Surrogate-model predictions

Task: estimate the ML-predicted r2SCAN+rVV10 result for P63/mmc C(0001) on F-43m SiC(110) (remark: this method failed a lab check: work of separation).
Answer: work of separation (WoS) 0.4 J/m2

Task: estimate the ML-predicted r2SCAN+rVV10 result for I41md TaAs(001) on Pnma Ni3B(001).
Answer: work of separation (WoS) 5.22 J/m2

Q: What does ML-predicted r2SCAN+rVV10 give for the Pt (111)/Al2O3 (100) (β-gallia structure) interface (remark: this method failed a lab check: a work of adhesion's change between two substrates)?
A: The interfacial cleavage energy is 0.67 J/m2.

Task: estimate the ML-predicted r2SCAN+rVV10 result for the HoMg (100)/monoclinic Ga2O3 (100) interface (remark: this method failed a lab check: work of separation).
Answer: work of separation (WoS) 2.16 J/m2

Task: estimate the ML-predicted r2SCAN+rVV10 result for the PbTe (111)/BiSe2 (10-1) interface.
Answer: work of separation (WoS) 0.5 J/m2

Q: What does ML-predicted r2SCAN+rVV10 give for the SrSn (111)/LaSb (100) interface?
A: The work of separation (WoS) is 0.84 J/m2.

Task: estimate the ML-predicted r2SCAN+rVV10 result for the TiSi2 (010) (Cmcm)/Al (100) interface.
Answer: work of separation (WoS) 2.7 J/m2

Q: What does ML-predicted r2SCAN+rVV10 give for the CoAl (110)/C-terminated W2C (110) (ζ-Fe2N structure) interface (remark: this method has passed no lab check, and failed one on pairs that react)?
A: The interfacial cleavage energy is 3.23 J/m2.

Q: What does ML-predicted r2SCAN+rVV10 give for I41/amd ScPO4(110) on Fm-3m SrO(100)?
A: The work of separation (WoS) is 0.46 J/m2.

Q: What does ML-predicted r2SCAN+rVV10 give for the ScAlO3 (001)/YTaO4 (010) interface?
A: The work of separation (WoS) is 1.26 J/m2.

Q: What does ML-predicted r2SCAN+rVV10 give for the Mg (0001)/Ni2Si (100) (Co2Si structure) interface (remark: this method has passed no lab check, and failed one on pairs that react)?
A: The interfacial cleavage energy is 2.48 J/m2.

Q: What does ML-predicted r2SCAN+rVV10 give for the Zr (0001)/NaTaO3 (010) (orthorhombic perovskite structure) interface (remark: this method failed a lab check: a work of adhesion's change between two substrates)?
A: The interfacial cleavage energy is 1.39 J/m2.

Q: What does ML-predicted r2SCAN+rVV10 give for the Al (001)/HfSiO4 (101) (zircon structure) interface (remark: this method failed a lab check: a work of adhesion's change between two substrates)?
A: The interfacial cleavage energy is 1.21 J/m2.

Task: estimate the ML-predicted r2SCAN+rVV10 result for the Rh2P (110)/Sr2ZnN2 (001) interface (remark: this method failed a lab check: work of separation).
Answer: work of separation (WoS) 1.52 J/m2

Task: estimate the ML-predicted r2SCAN+rVV10 result for Pm-3m TiRu(110) on Ia-3 Dy2O3(110) (remark: this method failed a lab check: work of separation).
Answer: work of separation (WoS) 2.1 J/m2

Q: What does ML-predicted r2SCAN+rVV10 give for the ZrN (100)/TaP (103) interface?
A: The work of separation (WoS) is 2.03 J/m2.